Rough figures, taken from calculations and perturbed at random

tungstenite (WS₂) [#194], O(S)-N(S) pair / approximate HSE06 (remark: N_S–O_S(0) has its parts in two layers) / complex binding energy for (N(S)-O(S))× formed from N(S)× + O(S)× (positive means attraction) 0.19 eV